Estimated by a model fitted to DFT

hexagonal cobalt(0001)/barium stannate (110) junction by estimated r2SCAN+rVV10 (remark: this method failed a lab check: work of separation) => work of separation 2.16 J/m²
LaRh2(111)/zirconium diboride (0001) junction by estimated r2SCAN+rVV10 => work of separation 4.61 J/m²
P21 Te2O5(100) on P63/mmc WS2(0001) by estimated r2SCAN+rVV10 => work of separation 0.58 J/m²
titanium aluminide (101)/iridium(100) junction by estimated r2SCAN+rVV10 => work of separation 6.01 J/m²
Fm-3m NiSi2(110) on Fm-3m PtIn2(111) by estimated r2SCAN+rVV10 => work of separation 1.61 J/m²
BaMoO3(110)/InGaAs2(001) [zincblende (100)] junction by estimated r2SCAN+rVV10 (remark: this method failed a lab check: work of separation) => work of separation 0.83 J/m²
Fd-3m Pd13Te3(111) on Fm-3m PtIn2(111) by estimated r2SCAN+rVV10 => work of separation 2.94 J/m²
I4/mcm Zr2Ni(211) on P-3m1 MgI2(0001) by estimated r2SCAN+rVV10 (remark: this method failed a lab check: work of separation) => work of separation 0.43 J/m²
sodium chloride (110)/Bi2In4S9(001) junction by estimated r2SCAN+rVV10 => work of separation 0.6 J/m²
magnesium cyanamide (01-12)/bismuth niobate (010) junction by estimated r2SCAN+rVV10 => work of separation 0.29 J/m²
bismuth(0001)/barium germanate (001) junction by estimated r2SCAN+rVV10 (remark: this method failed a lab check: work of separation) => work of separation 0.3 J/m²
niobium diselenide (0001)/ruthenium(0001) junction by estimated r2SCAN+rVV10 => work of separation 2.03 J/m²
TaRu(101)/tantalum diantimonide (20-1) junction by estimated r2SCAN+rVV10 => work of separation 3.02 J/m²
cubic zinc sulfide (110)/dicopper tin trisulfide (010) junction by estimated r2SCAN+rVV10 => work of separation 1.32 J/m²
FeAl6(100)/titanium dioxide (110) (P4_2/mnm) junction by estimated r2SCAN+rVV10 (remark: this method failed a lab check: work of separation) => work of separation 1.52 J/m²
Ti5Te4(110)/cadmium(10-11) junction by estimated r2SCAN+rVV10 => work of separation 0.81 J/m²
RbErO2(10-14)/cesium tellurium chloride (110) junction by estimated r2SCAN+rVV10 => work of separation 0.42 J/m²
NbRh3(100)/calcium monophosphide (10-10) junction by estimated r2SCAN+rVV10 (remark: this method failed a lab check: work of separation) => work of separation 3.14 J/m²
Pm-3m YMg(110) on Fm-3m HfN(100) by estimated r2SCAN+rVV10 => work of separation 2.3 J/m²
Ni2In3(01-11)/hexagonal lanthanum(0001) junction by estimated r2SCAN+rVV10 => work of separation 2.37 J/m²
Ta3S2(010)/PaIr3(100) junction by estimated r2SCAN+rVV10 => work of separation 1.67 J/m²
F-43m GaP(100) on P4/nmm AgLaOS(102) by estimated r2SCAN+rVV10 => work of separation 1.07 J/m²
P63/mmc ScTe(10-10) on Im-3m Fe(111) by estimated r2SCAN+rVV10 => work of separation 2.06 J/m²
NdZn(100)/LiGa(111) junction by estimated r2SCAN+rVV10 => work of separation 1.76 J/m²
Ta6S(001)/indium monoselenide (0001) (P6_3/mmc) junction by estimated r2SCAN+rVV10 (remark: this method failed a lab check: work of separation) => work of separation 2.36 J/m²
P-3m1 Ni2In3(10-10) on Pnma BaCu2Se2(100) by estimated r2SCAN+rVV10 (remark: this method failed a lab check: work of separation) => work of separation 2.01 J/m²
Pm-3m HfIr3(110) on P6/mmm SrAg5(10-10) by estimated r2SCAN+rVV10 => work of separation 2.9 J/m²
CrB-structured niobium monoboride (010) covered by thallium(0001) by estimated r2SCAN+rVV10 (remark: this method has passed no lab check, and failed one on pairs that react) => work of separation 2.26 J/m²
palladium(111)/PrCd(100) junction by estimated r2SCAN+rVV10 => work of separation 4.17 J/m²
I41/amd Sn(101) on Imm2 SrSi6N8(110) by estimated r2SCAN+rVV10 (remark: this method failed a lab check: work of separation) => work of separation 1.57 J/m²
aluminum(100)/molybdenum(100) junction by estimated r2SCAN+rVV10 => work of separation 4.69 J/m²
Ni3Sn4(001)/zirconium(10-11) junction by estimated r2SCAN+rVV10 => work of separation 3.35 J/m²